Machine-learning estimates, not calculations

ML-predicted r2SCAN+rVV10 predicts that body-centered cubic Ta(110) covered by tetragonal Nb21S8(110) has a work of separation of 4.31 J/m². ML-predicted r2SCAN+rVV10 gives Fm-3m Co2FeAl(100) on F-43m ZnTe(110) (remark: this method failed a lab check: work of separation) a work of separation of 1.83 J/m². ML-predicted r2SCAN+rVV10 gives D0a Cu3Al(001) covered by tetragonal NbP(103) a work of separation of 2.34 J/m². ML-predicted r2SCAN+rVV10 gives Im-3m V(110) on Pnnm CaCl2(110) (remark: this method failed a lab check: work of separation) a work of separation of 0.8 J/m². ML-predicted r2SCAN+rVV10 gives 4H-CdBr2(0001) covered by cubic MgAu(110) (remark: this method failed a lab check: work of separation) a work of separation of 0.32 J/m². ML-predicted r2SCAN+rVV10 predicts that cubic SrMg(111) covered by monoclinic HfTe3(001) has a work of separation of 1.37 J/m². ML-predicted r2SCAN+rVV10 gives cubic Sc3InN(110) covered by tetragonal WSi2(001) a work of separation of 2.8 J/m². ML-predicted r2SCAN+rVV10 predicts that Fe(110)/Ta-terminated ε-TaN-structured TaN(0001) (remark: this method has passed no lab check, and failed one on pairs that react) has a work of separation of 5.6 J/m². ML-predicted r2SCAN+rVV10 gives cubic LaRh2(111) covered by face-centered cubic Pt(100) a work of separation of 3.94 J/m². ML-predicted r2SCAN+rVV10 gives orthorhombic SrZrO3(010) covered by tetragonal PbClF(001) a work of separation of 0.72 J/m². ML-predicted r2SCAN+rVV10 predicts that rhombohedral Ni3C(01-12) covered by tetragonal PdHg(101) has a work of separation of 3.05 J/m². ML-predicted r2SCAN+rVV10 gives tetragonal CaHI(001) covered by tetragonal K2PdCl4(111) a work of separation of 0.16 J/m². ML-predicted r2SCAN+rVV10 gives trigonal Pd3P2S8(0001) covered by tetragonal Nb4O5(201) (remark: this method failed a lab check: work of separation) a work of separation of 1.58 J/m². ML-predicted r2SCAN+rVV10 predicts that monoclinic Ga4GeO8(001) covered by cubic SrS(100) has a work of separation of 0.92 J/m². ML-predicted r2SCAN+rVV10 gives rhombohedral La2GeI2(0001) covered by trigonal ZrTe2(0001) (remark: this method failed a lab check: work of separation) a work of separation of 0.2 J/m². ML-predicted r2SCAN+rVV10 predicts that Ce(111)/Ni2Si(100) (remark: this method has passed no lab check, and failed one on pairs that react) has a work of separation of 3.37 J/m².